Machine-learning estimates, not calculations

[ML-estimated HSE06] 2H-MoS₂, P_S–Si_Mo: binding energy ((P_S–Si_Mo)⁻² formed from P_S⁻¹ + Si_Mo⁻¹, isolated defects minus complex) = -0.15 eV
[ML-HSE06] wurtzite AlN in P63mc, Mn on Al's site next to Ti on Al's site: binding energy ((Mn_Al–Ti_Al)⁺¹ formed from Mn_Al⁰ + Ti_Al⁺¹, isolated defects minus complex) = 0.17 eV
[ML-estimated HSE06] monoclinic ZrO₂ in #14, V_Zr–Naᵢ: binding energy (Fermi level at the host's own trapped hole's level, isolated defects minus complex) = 1.68 eV
[ML-predicted HSE06] bixbyite In₂O₃ in #206, Na_In–P_In: binding energy ((Na_In–P_In)⁺¹ formed from Na_In⁻¹ + P_In⁺², isolated defects minus complex) = 1.6 eV
[ML-estimated HSE06] theta-Al₂O₃ in #12, Re_Al–Hᵢ: binding energy ((Re_Al–Hᵢ)⁺¹ formed from Re_Al⁰ + Hᵢ⁺¹, isolated defects minus complex) = 0.75 eV
[ML-estimated HSE06] tetragonal GeO₂, Li_Ge–Nᵢ: binding energy ((Li_Ge–Nᵢ)⁺² formed from Li_Ge⁰ + Nᵢ⁺², isolated defects minus complex) = 3.28 eV
[ML-predicted HSE06] 4H-SiC in #186, Ga_Si–Mo_Si: binding energy (Fermi energy at mid-gap, isolated defects minus complex) = 0.58 eV
[estimated HSE06] zinc-blende GaAs in F-43m, interstitial H next to interstitial Li: binding energy (Fermi energy at mid-gap, isolated defects minus complex) = 0.34 eV
[ML-HSE06] C in Fd-3m, Al on C's site next to Ga on C's site: binding energy (neutral defects, isolated defects minus complex) = 2.89 eV
[estimated HSE06] diamond-cubic Ge in Fd-3m, interstitial K next to interstitial Li: binding energy ((Kᵢ–Liᵢ)⁺² formed from Kᵢ⁺¹ + Liᵢ⁺¹, isolated defects minus complex) = -0.16 eV
[ML-HSE06] B4 ZnO, B-for-Zn substitution complexed with an Al-for-Zn substitution: binding energy (neutral defects, isolated defects minus complex) = -0.49 eV
[ML-estimated HSE06] HfO₂ in #29, Ti_Hf–Liᵢ: binding energy (neutral defects, isolated defects minus complex) = 2.53 eV